Estimates from a network trained on simulations for real and hypothetical materials

With ML-r2SCAN, we obtain for crystalline V3Zr on amorphous SiO2 (remark: a learned potential made the glass) an unrelaxed work of separation of 3.09 J/m2.

Calculations on AsSe$_2$Y$_3$ [I4/mmm, tetragonal] with ML-r2SCAN+rVV10 yield an incompressibility of 84 GPa.

With ML-r2SCAN+rVV10, we obtain for a-Al$_{0.67}$Si$_{0.26}$La$_{0.07}$O$_{0.652}$N$_{0.652}$ (remark: a learned potential made the glass) a per-atom formation energy of -2.21 eV/atom.

With ML-r2SCAN+rVV10, we obtain for Ta(110) on SrHfO3(001) (orthorhombic perovskite structure) (remark: this method failed a lab check) an interfacial cleavage energy of 2.15 J/m2.